Machine-learning estimates, not calculations

## 4H-SiC [P63mc], F on C's site next to Mg on Si's site
ML-predicted HSE06 results
binding energy of the complex (energy cost of separating the pair) for F_C^3+ + Mg_Si^2- ⇌ (F_C-Mg_Si)^+: 4.32 eV

## sapphire (alumina), copper in an interstitial position neighboring a chlorine substitutional on oxygen
ML-HSE06 results
binding energy of the complex (energy cost of separating the pair) for Cl_O^+ + Cu_i^3+ ⇌ (Cl_O-Cu_i)^4+: -0.77 eV

## diamond cubic silicon [Fd-3m], nitrogen in an interstitial position neighboring cobalt in an interstitial position
ML-HSE06 results
binding energy of the complex (energy cost of separating the pair) for Co_i^+ + N_i^0 ⇌ (Co_i-N_i)^+: 0.89 eV

## zinc-blende indium phosphide [F-43m], molybdenum substitutional on indium neighboring an iron substitutional on indium
ML-estimated HSE06 results
remark: shallow levels aren't counted
E(+/0) - E_VBM: 0.72 eV

## 2H-aluminum nitride, nitrogen interstitial neighboring a tungsten substitutional on aluminum
surrogate HSE06 results
binding energy of the complex (energy cost of separating the pair) for W_Al^2+ + N_i^0 ⇌ (W_Al-N_i)^2+: 2.11 eV

## Cu2O [Pn-3m], Mg on Cu's site next to interstitial Mn
ML-predicted HSE06 results
remark: shallow levels aren't counted
E(+/0) - E_VBM: 1.45 eV

## HZO [Pc], rhenium substitutional on hafnium neighboring a carbon substitutional on zirconium, alloy in an ordered configuration
ML-predicted HSE06 results
binding energy of the complex (energy cost of separating the pair) for C_Zr^- + Re_Hf^0 ⇌ (C_Zr-Re_Hf)^-: 1 eV

## α-quartz silica [P3221], sulfur substitutional on oxygen neighboring a phosphorus substitutional on oxygen
estimated HSE06 results
remark: shallow levels aren't counted
E_CBM - E(+/0): 4.11 eV

## GaN [P63mc], W migration by the interstitial mechanism, wurtzite, charge +1
ML-estimated r2SCAN results
migration barrier: 1.24 eV

## monoclinic gallium oxide, silicon substitutional on oxygen neighboring a molybdenum substitutional on gallium
ML-predicted HSE06 results
binding energy of the complex (energy cost of separating the pair) for Mo_Ga^0 + Si_O^- ⇌ (Mo_Ga-Si_O)^-: 1.34 eV

## β-Si3N4 [P63/m], Lu on Si's site next to interstitial Fe
estimated HSE06 results
binding energy of the complex (energy cost of separating the pair) for Lu_Si^- + Fe_i^+ ⇌ (Lu_Si-Fe_i)^0: 1.03 eV

## hafnium oxide [Pca21], strontium substitutional on hafnium neighboring a silicon substitutional on oxygen
ML-estimated HSE06 results
remark: shallow levels aren't counted
E(4+/2+) - E_VBM: 2.77 eV